Machine-learning estimates, not calculations

1. NbFeSb(110) deposited on BaF2(110): estimated r2SCAN+rVV10 work of separation 0.97 J/m²
2. I4/mmm TaNi2(001) on P-3m1 CaZn2As2(10-11): estimated r2SCAN+rVV10 (remark: this method failed a lab check: work of separation) work of separation 1.95 J/m²
3. TiTe2(0001) deposited on Fe2O3(0001): estimated r2SCAN+rVV10 (remark: this method failed a lab check: work of separation) work of separation 0.49 J/m²
4. β-Co(110) deposited on InSbS3(001): estimated r2SCAN+rVV10 (remark: this method failed a lab check: work of separation) work of separation 2.42 J/m²
5. P63/mmc MoSe2(0001) on P-4m2 Si3Ge(110) [diamond structure (100)]: estimated r2SCAN+rVV10 work of separation 0.35 J/m²
6. Hf3Te2(001) deposited on CaGeN2(001): estimated r2SCAN+rVV10 (remark: this method failed a lab check: work of separation) work of separation 0.68 J/m²
7. Pt(111) deposited on PaN(111): estimated r2SCAN+rVV10 work of separation 5.98 J/m²
8. Co2Si(100) deposited on V3Ge(110): estimated r2SCAN+rVV10 work of separation 6.05 J/m²
9. Li2S(110) deposited on SrAu2O4(110): estimated r2SCAN+rVV10 work of separation 1.57 J/m²
10. C2/m HgCdO2(11-1) on P-3m1 Cs2PtC2(10-10): estimated r2SCAN+rVV10 work of separation 0.54 J/m²
11. Fm-3m CoSi2(110) on Fm-3m LaMg3(111): estimated r2SCAN+rVV10 work of separation 2.98 J/m²
12. Pm-3m FeNi3(110) on Pm-3m KMgF3(110): estimated r2SCAN+rVV10 (remark: this method failed a lab check: work of separation) work of separation 0.66 J/m²
13. K(110)/AlN(10−10) (wurtzite structure) interface: estimated r2SCAN+rVV10 (remark: this method failed its lab check) work of separation 0.83 J/m²
14. Pd4S(100) deposited on YOF(0001): estimated r2SCAN+rVV10 (remark: this method failed a lab check: work of separation) work of separation 0.52 J/m²
15. FeSn(10-10) deposited on β-Co(100): estimated r2SCAN+rVV10 work of separation 3.36 J/m²
16. CrO2(110) deposited on CaCd2P2(10-11): estimated r2SCAN+rVV10 (remark: this method failed a lab check: work of separation) work of separation 1.07 J/m²